# ML estimates for materials that may not exist (not first-principles results)

Formula, Theory, Remark, Result
"AlAsSb (Sb fraction 0.75)/AlAsP (P fraction 0.875) heterojunction, strained to In₀.₁₈₇₅Ga₀.₈₁₂₅P (001)", ML-HSE06 + SOC, this method failed a lab check, CBO (AlAs₀.₁₂₅P₀.₈₇₅ relative to AlAs₀.₂₅Sb₀.₇₅) 0.05 eV
In0.8125Ga0.1875As/In0.3125Al0.5625Ga0.125Sb on GaSb(001), ML-HSE06 + SOC, this method failed a lab check, CBO (In₀.₃₁₂₅Al₀.₅₆₂₅Ga₀.₁₂₅Sb relative to In₀.₈₁₂₅Ga₀.₁₈₇₅As) 1.36 eV
AlN/In0.125Al0.25Ga0.625N on ZnO(0001), ML-HSE06 + SOC, this method failed a lab check, CBO (In₀.₁₂₅Al₀.₂₅Ga₀.₆₂₅N relative to AlN) -1.35 eV
In0.4375Al0.375Ga0.1875As/In0.6875Al0.3125As0.6875P0.3125 on GaAs(001), ML-HSE06 + SOC, this method failed a lab check, CBO (In₀.₆₈₇₅Al₀.₃₁₂₅As₀.₆₈₇₅P₀.₃₁₂₅ relative to In₀.₄₃₇₅Al₀.₃₇₅Ga₀.₁₈₇₅As) -0.03 eV
"InGaSb (In fraction 0.4375)/AlAsSb (Sb fraction 0.9375) heterojunction, strained to GaSb (001)", ML-HSE06 + SOC, this method failed a lab check, CBO (AlAs₀.₀₆₂₅Sb₀.₉₃₇₅ relative to In₀.₄₃₇₅Ga₀.₅₆₂₅Sb) 0.56 eV
Al0.5Ga0.5As/MgS0.875Te0.125 on GaAs(001), ML-HSE06 + SOC, this method failed a lab check, CBO (MgS₀.₈₇₅Te₀.₁₂₅ relative to Al₀.₅Ga₀.₅As) -0.04 eV
"InGaAs (In fraction 0.625)/AlAsSb (Sb fraction 0.875) heterojunction, strained to In₀.₃₇₅Al₀.₆₂₅As (001)", ML-HSE06 + SOC, this method failed a lab check, CBO (AlAs₀.₁₂₅Sb₀.₈₇₅ relative to In₀.₆₂₅Ga₀.₃₇₅As) 0.85 eV
GaAs0.875P0.125/In0.3125Ga0.6875As on GaAs(001), ML-HSE06 + SOC, this method failed a lab check, CBO (In₀.₃₁₂₅Ga₀.₆₈₇₅As relative to GaAs₀.₈₇₅P₀.₁₂₅) -0.36 eV
In0.1875Al0.5Ga0.3125P/In0.5Al0.5As0.3125P0.6875 on GaAs(110), ML-HSE06 + SOC, this method failed a lab check, CBO (In₀.₅Al₀.₅As₀.₃₁₂₅P₀.₆₈₇₅ relative to In₀.₁₈₇₅Al₀.₅Ga₀.₃₁₂₅P) 0.00 eV
GaAs0.75Sb0.25/Al0.75Ga0.25As0.875P0.125 on In0.875Al0.125As(001), ML-HSE06 + SOC, this method failed a lab check, CBO (Al₀.₇₅Ga₀.₂₅As₀.₈₇₅P₀.₁₂₅ relative to GaAs₀.₇₅Sb₀.₂₅) 0.43 eV
"SiGe (Ge fraction 0.25)/SiGe (Ge fraction 0.28125) heterojunction, strained to Si (110)", ML-HSE06 + SOC, this method failed a lab check, CBO (Si₀.₇₁₈₇₅Ge₀.₂₈₁₂₅ relative to Si₀.₇₅Ge₀.₂₅) 0.01 eV
"magnesium telluride/ZnS₀.₃₁₂₅Se₀.₁₂₅Te₀.₅₆₂₅ heterojunction, strained to InP (001)", ML-HSE06 + SOC, this method failed a lab check, CBO (ZnS₀.₃₁₂₅Se₀.₁₂₅Te₀.₅₆₂₅ relative to MgTe) -0.45 eV
"gallium antimonide/ZnCdTe (Zn fraction 0.9375) heterojunction, strained to AlAs₀.₂₅Sb₀.₇₅ (001)", ML-HSE06 + SOC, this method failed a lab check, CBO (Zn₀.₉₃₇₅Cd₀.₀₆₂₅Te relative to GaSb) 0.49 eV
GaAs0.75P0.1875Sb0.0625/AlAs on GaAs(001), ML-HSE06 + SOC, this method failed a lab check, CBO (AlAs relative to GaAs₀.₇₅P₀.₁₈₇₅Sb₀.₀₆₂₅) 0.01 eV
"gallium antimonide/Zn₀.₃₇₅Cd₀.₅₆₂₅Hg₀.₀₆₂₅Se heterojunction, strained to GaSb (110)", ML-HSE06 + SOC, this method failed a lab check, CBO (Zn₀.₃₇₅Cd₀.₅₆₂₅Hg₀.₀₆₂₅Se relative to GaSb) -0.70 eV
In0.3125Ga0.6875As0.125Sb0.875/GaAs0.125Sb0.875 on In0.25Al0.75As(001), ML-HSE06 + SOC, this method failed a lab check, CBO (GaAs₀.₁₂₅Sb₀.₈₇₅ relative to In₀.₃₁₂₅Ga₀.₆₈₇₅As₀.₁₂₅Sb₀.₈₇₅) 0.21 eV